# Output of a DFT surrogate for materials that may not exist (not calculations)

Y4CS3 (R-3m); ML-r²SCAN (remark: without LO-TO splitting); top optical phonon: 440 cm-1
BiO10V5 (No. 12); ML-r2SCAN+U (remark: without LO-TO splitting); top optical phonon: 722 cm-1
Al6AuCu (No. 132); ML-r²SCAN (remark: without LO-TO splitting); top optical phonon: 350 cm-1
NbCr3 (Cmcm); ML-r²SCAN (remark: without LO-TO splitting); top optical phonon: 284 cm-1
Nd2ScInO6 (Pbcm); ML-r²SCAN (remark: without LO-TO splitting); top optical phonon: 670 cm-1
ordered Ca4Mg0.8Zn1.2In (No. 2); ML-r²SCAN (remark: without LO-TO splitting); top optical phonon: 236 cm-1
BaHg3Te5Zn (No. 198); ML-HSE06+D3 (remark: without LO-TO splitting); top optical phonon: 191 cm-1
Hg2TeS (P3m1); ML-r2SCAN+rVV10 (remark: without LO-TO splitting); top optical phonon: 234 cm-1
BaHgTe2 (R3m); ML-r2SCANh (remark: without LO-TO splitting); top optical phonon: 144 cm-1
CaNpO6SrY (No. 122); ML-r²SCAN (remark: without LO-TO splitting); top optical phonon: 677 cm-1
Bi2OSe2 (No. 12); ML-r2SCAN+rVV10 (remark: without LO-TO splitting); top optical phonon: 567 cm-1
Lu2N4NdSc (No. 63); ML-r²SCAN (remark: without LO-TO splitting); top optical phonon: 684 cm-1